Crystal & Symmetry & Case & Functional & ω at 90% κph accumulation [cm⁻¹] \\
\hline
Sc₄N₂Se₃ & C2/m, #12 & T = 300 K & ML-r2SCAN & 234 \\
NpUO4 & P42/nmc & at 300 K & ML-r2SCAN & 247 \\
NaBi2VO6 & P-3m1 & at 300 K & ML-r2SCAN & 338 \\
Bi5LiSe8 & F-43m & at 300 K & ML-r2SCAN+rVV10 & 77 \\
LuCrO3 & Pnma & at 300 K & ML-r2SCAN+U & 258 \\
Gd₃WO₆(BO₃) & P4₂/mcm, #132 & T = 300 K & ML-r2SCAN & 199 \\
La₂Lu₈B₂O₁₇ & P1, #1 & T = 300 K & ML-r2SCAN & 95 \\
Mn₃VCr₂P₆Pb₂O₂₆ & R3m, #160 & T = 300 K & ML-r2SCAN+U & 335 \\
Ba₃Se₂O₉ & P6₃/mmc, #194 & T = 300 K & ML-r2SCAN & 202 \\
Mg₃YO₃Cl₃ & Pnma, #62 & T = 300 K & ML-r2SCAN+rVV10 & 313 \\
Ca₂ScAsS₂ & I4/mmm, #139 & T = 300 K & ML-r2SCAN+rVV10 & 209 \\
In5P3O3 & Pmm2 & at 300 K & ML-r2SCAN & 106 \\